Surrogate-model predictions

{"formula": "cubic CdO(100) on top of cubic MgO(100)", "xc": "surrogate r²SCAN+rVV10", "work of separation [J/m²]": 0.79}
{"formula": "P6/mmm YGa2(0001) on I4/mcm Ta2Ni(110)", "xc": "surrogate r²SCAN+rVV10", "work of separation [J/m²]": 3.61}
{"formula": "Ta(110)/MgF2(100) (rutile structure) interface", "xc": "surrogate r²SCAN+rVV10", "remark": "this method failed a lab check: a work of adhesion's change between two substrates", "work of separation [J/m²]": 0.72}
{"formula": "cubic YP(100) on top of monoclinic HgCdO2(010)", "xc": "surrogate r²SCAN+rVV10", "remark": "this method failed a lab check: work of separation", "work of separation [J/m²]": 1.32}
{"formula": "cubic LaMg3(100) on top of cubic LaSn3(100)", "xc": "surrogate r²SCAN+rVV10", "work of separation [J/m²]": 2.04}
{"formula": "Pmmn Cu3Al(001) on Pnma BaBr2(101)", "xc": "surrogate r²SCAN+rVV10", "remark": "this method failed a lab check: work of separation", "work of separation [J/m²]": 0.45}
{"formula": "cubic Ca(110) on top of hexagonal Zr(10-11)", "xc": "surrogate r²SCAN+rVV10", "work of separation [J/m²]": 1.71}
{"formula": "cubic Fe4N(100) on top of cubic CaO(100)", "xc": "surrogate r²SCAN+rVV10", "remark": "this method failed a lab check: work of separation", "work of separation [J/m²]": 1.53}